These calculated values have been blurred a little, so none is exact.

The pairing energy (positive means attraction) for neutral defects for the Zn-Be pair (Zn_Ga–Be_Ga) in GaN, according to approximate HSE, is about 0.33 eV.
For the interface of AlAsSb (18.75% Sb) with InAlP (50% In) on GaAs(001), approximate HSE06 + SOC gives the valence band offset ΔEv (positive if lower in the second layer) as 0.7 eV.
The segregation energy from bulk Si0.75Ge0.25 obtained with approximate r²SCAN for F as an interstitial at the interface of Si on Si0.75Ge0.25(001) (0.83×10¹⁴ per cm²) (remark: the alloy is an ordered stand-in) is -0.07 eV.
Note on the S-Ga pair (S_As–Ga_As) in AsGa: pairing energy (positive means attraction) for Fermi level at the conduction band minimum with approximate HSE is 0.77 eV.
The value we adopt for the approximate r²SCAN Em (3D, upper bound) of Ga_i migration in rutile O2Sn (No. 136, triply positive) is about 1.80 eV.
Within approximate r²SCAN, the barrier to long-range migration in three dimensions for migration of the Zn_Ga–v_Ga pair in AsGa (net charge -4) (remark: The guest and the vacancy have formal charges of one sign, so they may repel, and be kept together only by the definition) comes to about 1.70 eV.
Entry for NbO2 (100) on a MgF2 (100) substrate: approximate r²SCAN+rVV10 with HSE06 band edges conduction band offset ΔEc (positive if lower in the substrate) = -2.28 eV.
As for the Zr-Zr pair (Zr_Si–Zr_Si) in α-quartz O2Si, the pairing energy (positive means attraction) for neutral defects with approximate HSE comes out at about 0.04 eV.
Estimated conduction band offset ΔEc (positive if lower in the first layer) for the interface of SiGe (68.75% Ge) with SiGe (87.5% Ge) on Ge(110) (approximate HSE06 + SOC): -0.01 eV.
Approximate r²SCAN with HSE06 band edges ΦBp for a Sr gate electrode on a-Al2O3 (remark: a learned potential made the glass; doubtful): 5.0 eV.
